ML estimates for real and hypothetical materials:

compound & space group & theory & result \\
\hline
LiCs(NO3)2 & C2/c & ML-DFT (r2SCAN) & effective mass (holes) 15.0 m_e \\
PrCsP2Se6 & R-3 & ML-r2SCAN+rVV10 & effective mass (holes) 2.05 m_e \\
BaMg2Sb2 & Amm2 & ML-r2SCAN+rVV10 & effective mass (holes) 0.48 m_e \\
C12H32N2O20As4Ru6 & P-1 & ML-r2SCAN+rVV10 & effective mass (holes) 21.4 m_e \\
Li2SiSe3 & Cmc2_1 & ML-r2SCAN+rVV10, without spin-orbit coupling, averaged at 300 K, over all directions & ⟨mh*⟩ 1.15 m_e \\
Ti2GeO6 & Cc & ML-DFT (r2SCAN) & effective mass (holes) 4.0 m_e \\
Mn3Ag6Te2SeF24 & P2/m & ML-DFT (r2SCAN) & effective mass (holes) 10.1 m_e \\
Fr2KRuF6 & Fm-3m & ML-DFT (r2SCAN) & effective mass (holes) 35 m_e \\
C10H7ClN4S7 & P-1 & ML-r2SCAN+rVV10 & effective mass (holes) 6.1 m_e \\
Rb8Mg7BBr10Cl14 & P2_1 & ML-r2SCAN+rVV10 & effective mass (holes) 19.0 m_e \\
ScHf2ZrN5 & Cmcm & ML-DFT (r2SCAN) & effective mass (holes) 0.68 m_e \\
C7H4Cl2N4 & P2_1/c & ML-r2SCAN+rVV10 & effective mass (holes) 6.2 m_e \\
ordered Zn0.5Cd0.5HgCl3 & C2/m & ML-r2SCAN+rVV10 & effective mass (holes) 1.82 m_e \\
ZnB2O2F6 & P4bm & ML-r2SCAN+U & effective mass (holes) 8.0 m_e \\
MgTeF6 & C2/m & ML-r2SCAN+rVV10 & effective mass (holes) 2.19 m_e \\
Al2ZnCdIn2Te6 & P21 & ML-HSE06 with spin-orbit coupling where it matters, averaged at 300 K, over all directions & direction-averaged hole mass from HSE06 0.51 m_e \\